ML-r²SCAN predicts that Co3Pd2O9 in P-1 has a low-frequency dielectric constant of 17.8.